Estimates, from a fitted model

Columns: ML-estimated highest optical phonon frequency [cm^-1]; ML-estimated polycrystalline shear modulus [gigapascals]; ML-estimated bulk modulus K [GPa]; ML-estimated thermal expansion coefficient [10⁻⁶/K]; ML-estimated Debye temperature θ_D [K]
NdCuO₃ (Pnma) = 590 70 160 12 434
Nd2MgGeO6 = 720 87 160 9 506
PrB2Ni3 = 600 78 160 11 454
Y₃Cu₉H₁₉Se₁₉I₈ = 1800 10.2 21 19 176
NaMgBr2C3O7 = 1800 14.8 29 24 294
AgBC = 1400 72 130 9 457
CuFe₇O₁₂ (R3̄) = 670 70 200 9 549
CoTl₂SiTe₄ = 370 11.1 25 17 139